Properties predicted by machine learning (not first-principles results):

Li in Ag at 900 K
functional: ML-r2SCAN meta-GGA
ΔG_seg at grain boundaries: -0.08 eV